Estimates for ideal, clean interfaces

* SrHg (100) deposited on LaCuOSe (100): surrogate r2SCAN+rVV10 (remark: this method failed a lab check: work of separation) work of separation W_sep 1.18 J m-2
* Ta (110) deposited on Hf (0001): surrogate r2SCAN+rVV10 work of separation W_sep 4.33 J m-2
* F-43m TiPtGe(110) on Fm-3m GeTe(110): surrogate r2SCAN+rVV10 work of separation W_sep 1.94 J m-2
* NdBO3 (011) deposited on Al4C3 (0001): surrogate r2SCAN+rVV10 work of separation W_sep 1.17 J m-2
* YbSi2 (10-11) deposited on InGaN2 (100) [wurtzite (11-20)]: surrogate r2SCAN+rVV10 (remark: this method failed a lab check: work of separation) work of separation W_sep 1.9 J m-2
* YAg (111) deposited on Cu3Al (100): surrogate r2SCAN+rVV10 work of separation W_sep 2.56 J m-2
* FeB (001) deposited on CaHI (001): surrogate r2SCAN+rVV10 (remark: this method failed a lab check: work of separation) work of separation W_sep 0.1 J m-2
* ZrC (100) deposited on Ba2CaWO6 (112): surrogate r2SCAN+rVV10 (remark: this method failed a lab check: work of separation) work of separation W_sep 1.38 J m-2
* V (111) deposited on V2B3 (111): surrogate r2SCAN+rVV10 work of separation W_sep 4.99 J m-2
* hexagonal GaN (0001)A deposited on Si (111): surrogate r2SCAN+rVV10 work of separation W_sep 3.09 J m-2
* Ti2GaC (0001) deposited on Cs2TeBr6 (100): surrogate r2SCAN+rVV10 (remark: this method failed a lab check: work of separation) work of separation W_sep 0.71 J m-2
* TiRu (110) deposited on CoSi2 (110): surrogate r2SCAN+rVV10 work of separation W_sep 4.57 J m-2
* rhombohedral LaAlO3 (01-12) deposited on TiO2 (112) (I41/amd): surrogate r2SCAN+rVV10 work of separation W_sep 1.93 J m-2
* Pt (100) deposited on SiSe2 (100): surrogate r2SCAN+rVV10 (remark: this method failed a lab check: work of separation) work of separation W_sep 1.91 J m-2
* TaAs (103) deposited on BaAgP (11-20): surrogate r2SCAN+rVV10 (remark: this method failed a lab check: work of separation) work of separation W_sep 1.25 J m-2
* YPo (100) deposited on PrOBr (001): surrogate r2SCAN+rVV10 (remark: this method failed a lab check: work of separation) work of separation W_sep 0.34 J m-2